Estimates, from a fitted model

ML-estimated highest zone-center phonon frequency [cm⁻¹]
GaLaSi = 370
C2Cs2Ni = 1800
Tl2C0.95Pr0.05O3 = 1400
As2Ba2Ni = 230
Ag2F6Re = 610
LaMgO3 = 660
Ba4Cd2K8P8Si = 400
KO2PS (P21/c, #14) = 1100
IrO4Pb = 720
Cs2I6Tc = 200
Al3B4GaO12 = 1300
AuInTe = 150
CaO3Sr = 730
Hg4Li4Sm3 (Immm, #71) = 260
CaHfNa2O4 = 590
Cr2O7Sn2 = 790
La2CsNiZnO6.03 = 680
GaN0.15Cl0.85O (Pmmn, #59) = 1100
Hf0.74Ce0.26SiO4 = 1000
titanium tritelluride = 250
CaCs2S2 = 250
CdCl2S6 = 500
Co3H12N2O16V4 = 2700
Al5Nd3O12 = 860